Rough figures, taken from calculations and perturbed at random

Crystal	Symmetry	System	Theory	Remark	Result
zinc-blende GaAs	F-43m	Zn on Ga's site next to a vacancy of Ga	approximate HSE06	Zn_Ga–v_Ga can rearrange into a lower defect; v_Ga can rearrange into a lower defect	E_b (positive means attraction) for Zn_{Ga}′ + V_{Ga}′′′ ⇌ (Zn_{Ga}-V_{Ga})′′′′ -0.82 eV
zinc-blende InP	-	Sn–vacancy complex (Sn_{In}–V_{P})	approximate HSE06	-	E_b (positive means attraction) for Sn_{In}• + V_{P}′ ⇌ (Sn_{In}-V_{P})× 0.36 eV
InGaZnO4	No. 10	Si–O complex (Si_{Ga}–O_{i}), ordered arrangement of the alloy atoms	approximate HSE06	-	E_b (positive means attraction) for E_F at the CBM 1.42 eV
rhombohedral perovskite LaAlO3	-	Ca–Mg complex (Ca_{La}–Mg_{Al})	approximate HSE06	-	E_b (positive means attraction) for neutral defects 0.34 eV
HfZrO4	No. 7	Al–Si complex (Al_{Zr}–Si_{Hf}), ordered arrangement of the alloy atoms	approximate HSE06	-	E_b (positive means attraction) for neutral defects 0.2 eV
BN	F-43m	C on N's site next to C on N's site	approximate HSE06	-	E_b (positive means attraction) for C_{N}′ + C_{N}× ⇌ (C_{N}-C_{N})′ 0.43 eV
zinc-blende AlAs	No. 216	Be–H complex (Be_{Al}–H_{i})	approximate HSE06	-	E_b (positive means attraction) for neutral defects 1.93 eV
wurtzite GaN	P63mc	Fe on Ga's site next to interstitial Be	approximate HSE06	-	E_b (positive means attraction) for Fe_{Ga}′ + Be_{i}•• + e⁻ ⇌ (Fe_{Ga}-Be_{i})× 2.01 eV
monoclinic HfO2	No. 14	Sc–Ti complex (Sc_{Hf}–Ti_{Hf})	approximate HSE06	the host may rearrange around Sc_Hf(+1)	E_b (positive means attraction) for Sc_{Hf}• + Ti_{Hf}• ⇌ (Sc_{Hf}-Ti_{Hf})•• -0.17 eV
rutile SnO2	No. 136	Sb–Sb complex (Sb_{Sn}–Sb_{Sn})	approximate HSE06	-	E_b (positive means attraction) for Sb_{Sn}• + Sb_{Sn}• ⇌ (Sb_{Sn}-Sb_{Sn})•• -0.6 eV
2H-WS2	No. 194	Mo–vacancy complex (Mo_{W}–V_{W})	approximate HSE06	-	E_b (positive means attraction) for Mo_{W}× + V_{W}′′ ⇌ (Mo_{W}-V_{W})′′ 0.39 eV
α-quartz SiO2	-	C–Ga complex (C_{Si}–Ga_{Si})	approximate HSE06	-	E_b (positive means attraction) for C_{Si}× + Ga_{Si}× ⇌ (C_{Si}-Ga_{Si})× 0.68 eV